A machine-learned model estimated all of the following values to approximate the stated functional; they are not calculations or measurements. Some random noise has been added.

We report the surrogate r²SCAN+rVV10 relaxed work of separation (cost per unit area of detaching the film, with the impurity on the more favourable face) for Cu(001) deposited over a sheet density of 2.5e14 carbon atoms per cm² on Sr-ended SrMoO₃(001) (remark: this method has passed no lab check, and failed one on pairs that react) as 1.3 J/m^2.
Question: For one niobium atom in an interstitial position placed at the NbSi₂-on-Ge(110) interface (remark: an idealized interface), what is the energy of segregation (dopant at the optimal interface site minus dopant in the semiconductor) in surrogate DFT (r2SCAN)? Answer: about -3.27 eV.
When Au(111)/RhSi(001) with titanium at 2.7 atoms per nm² between film and substrate (remark: this method has passed no lab check, and failed one on pairs that react) is treated with surrogate r²SCAN+rVV10, the relaxed work of adhesion is 2.5 J/m^2.
We report the surrogate r²SCAN+rVV10 work of adhesion (energy per area to part the interface into relaxed surfaces, leaving the impurity where the energy is lower) for V(110)/V-ended V₂AlC(0001) with 7.8 nitrogen atoms per square nanometre between film and substrate (remark: this method has passed no lab check, and failed one on pairs that react) as 5.4 J/m^2.
[surrogate hybrid DFT (HSE06)] The binding energy of the complex (neutral pair from neutral constituents, positive = bound) for Mg on Zr's site next to interstitial O in monoclinic ZrO2 (P21/c) is 0.7 eV.
The surrogate hybrid DFT (HSE06) data give the association energy (positive if bound) for neutral pair from neutral constituents for Ni on Si's site next to interstitial B in zinc-blende SiGe (F-43m, an ordered alloy) as 3.1 eV.
With exchange and correlation described by surrogate r²SCAN+rVV10, the film-substrate work of separation (including relaxation, with the impurity remaining on the surface where it is more stable) for Ta-ended Ta₂N(101̄1) covered first with 5.6e14 atoms/cm² of sulfur and then with Sb(0001) (remark: this method has passed no lab check, and failed one on pairs that react) is 0.31 J/m^2.
Estimated separation energy per unit area (after relaxation, impurity kept on the side that minimizes the energy) for the Y(0001)-on-YF₃(010) interface carrying 0.90 ML of nitrogen (remark: not checked against measurements) (surrogate DFT (r2SCAN)): about 1.36 J/m^2.
The surrogate hybrid DFT (HSE06) trap binding energy (last interstitial only, all species neutral, positive if trapped) for an interstitial hydrogen atom added to a cluster of one B substituted next to a vacancy in diamond cubic Si (Fd-3m) is 2.57 eV.
What does surrogate hybrid DFT (HSE06) give for the binding energy (positive = bound) for neutral pair from neutral constituents of the Sr–Te complex (Sr_In–Te_O) in cubic indium oxide? 1.6 eV.
Turning to a pair made of a substitutional Br dopant and vanadium in an interstitial position in α-Ge, the surrogate hybrid DFT (HSE06) E_bind (energy cost of separating the pair) for neutral defects amounts to 2.54 eV.
